Crystal  Symmetry  Theory  Estimated energy gap [eV]
K₂LiSb₃O₉  P3̄, #147  an ML model of an optimally tuned hybrid with spin-orbit coupling  5.71
Pb₂ZrF₈  Pnma, #62  ML-DFT-HSE06  6.51
RaP₃  P4̄2₁m, #113  ML-DFT-HSE06  1.47
Cr₄SnPo₄Pb₃O₂₄  P1̄, #2  ML-DFT-HSE06  1.60